Within ML-r2SCAN+rVV10, C<sub>8</sub>H<sub>5</sub>Cl<sub>3</sub>FMnO (P-1) is found to have a hole effective mass m<sub>h</sub>* of 23 m_0.
amorphous Al50Ga37Sr13 oxynitride with 16% N was studied in ML-DFT (r2SCAN) (remark: a learned potential made the glass), where its estimated bandgap with tail states equals 2.9 eV.
K<sub>3</sub>Hf<sub>2</sub>(SO<sub>4</sub>)<sub>2</sub>Cl<sub>3</sub> (C2/m) was studied in ML-DFT (r2SCAN), where its hole effective mass m<sub>h</sub>* equals 6 m_0.
Within ML-DFT (r2SCAN), VMnRuRh (F-43m) is found to have a free-carrier plasma frequency of 2.5 eV.
The (10-1) surface of CaTiO3 (P21/c) (from the bulk band edges) was studied in ML-hybrid DFT (HSE06), where its VBM depth below vacuum equals 7.5 eV.
Within ML-DFT (r2SCAN), Y<sub>3</sub>B<sub>4</sub>(001) surface (Immm) is found to have a γ<sub>surf</sub> of 0.8 J/m2.
Within ML-DFT (r2SCAN), SrScHf<sub>2</sub>As<sub>4</sub>(110) surface (C2/m) is found to have a γ<sub>surf</sub> of 1.0 J/m2.
Within ML-DFT (r2SCAN), Ti<sub>2</sub>ZnBi<sub>3</sub> (Cmmm) is found to have a shear modulus G of 38 GPa.